Surrogate-model predictions for real and hypothetical materials (not first-principles results)

At the ML-DFT-r2SCAN level, BaSr15Ca15ZnS32 [R-3m] shows an IR intensity of the most intense mode of 2589 km/mol.
According to ML-DFT-r2SCAN, Ba3SeO6 [C2/m] has an IR intensity of the most intense mode of 1240 km/mol.
At the ML-r2SCAN+U and HSE06 level, InGaSnF6 [P312] shows an IR intensity of the most intense mode of 804 km/mol.
At the ML-DFT-r2SCAN level, TaOsSb [P1̄, triclinic] shows an IR intensity of the most intense mode of 420 km/mol.
According to ML-r2SCAN+rVV10 and r2SCAN, GeBi6S11 [Pmn21] has an IR intensity of the most intense mode of 2338 km/mol.
According to ML-DFT-r2SCAN, LaMoN₃ [R3c, rhombohedral] has an IR intensity of the most intense mode of 5794 km/mol.
At the ML-DFT-r2SCAN level, β-tin(II) tetraborate shows an IR intensity of the most intense mode of 1892 km/mol.
At the ML-r2SCAN+rVV10 and r2SCAN level, Ba₂AuN [R3̄m, rhombohedral] shows an IR intensity of the most intense mode of 2802 km/mol.